amorphous La$_{0.81}$Al$_{0.19}$O$_{0.782}$N$_{0.479}$ | ML-r2SCAN+rVV10 (remark: a learned potential made the glass) | ρ 5.82 g/cm³
Zr$_{4}$C$_{2}$BiGe [P-6m2] | ML-r²SCAN | incompressibility 141 GPa
Ga$_{4}$Zr$_{2}$N [R-3m], (01-15) slab | ML-r²SCAN | WF 3.92 eV
RuSi$_{2}$O$_{6}$ [C2] | ML-r²SCAN | shear elastic modulus 29.9 GPa